K2Li2SiO4 (space group P-1), T = 300 K; ML-r2SCAN meta-GGA; isotopically pure lattice thermal conductivity 1.68 W/(m K)
MgIn2SiSnO8 (space group Pca21), temperature: 300; ML-r2SCAN meta-GGA; mean lattice thermal conductivity with one isotope of each element at 300 K by the Boltzmann equation in r2SCAN 4.6 W/(m K)
K2NaP (space group P63/mmc); ML-r2SCAN+rVV10; mean lattice thermal conductivity with one isotope of each element at 300 K by the Boltzmann equation in r2SCAN 1.37 W/(m K)
Ca2CdAgP3 (space group P-1), T = 300 K; ML-r2SCAN meta-GGA; isotopically pure lattice thermal conductivity 1.99 W/(m K)
K2Pd3Se4 (space group Fddd), T = 300 K; ML-r2SCAN+rVV10; isotopically pure lattice thermal conductivity 1.10 W/(m K)
Hg2Cd2ZnO5 (space group I-4m2); ML-r2SCAN+rVV10; mean lattice thermal conductivity with one isotope of each element at 300 K by the Boltzmann equation in r2SCAN 2.12 W/(m K)
Mg2Ge (space group Fm-3m); ML-r2SCAN meta-GGA; mean lattice thermal conductivity with one isotope of each element at 300 K by the Boltzmann equation in r2SCAN 11.0 W/(m K)
Tm6SO12 (space group R-3); ML-r2SCAN meta-GGA; mean lattice thermal conductivity with one isotope of each element at 300 K by the Boltzmann equation in r2SCAN 5.0 W/(m K)
Sb2O5 (space group Cm), T = 300 K; ML-r2SCAN meta-GGA; isotopically pure lattice thermal conductivity 9.2 W/(m K)
C8H4Br3N (space group P21/c), temperature: 300; ML-r2SCAN+rVV10; mean lattice thermal conductivity with one isotope of each element at 300 K by the Boltzmann equation in r2SCAN 1.15 W/(m K)
Y2Ca(SeO4)2(TeO3)2 (space group P-1), T = 300 K; ML-r2SCAN meta-GGA; isotopically pure lattice thermal conductivity 1.47 W/(m K)
Al2TlIn2GaAs6 (space group R3m), temperature: 300; ML-r2SCAN+rVV10; mean lattice thermal conductivity with one isotope of each element at 300 K by the Boltzmann equation in r2SCAN 9.6 W/(m K)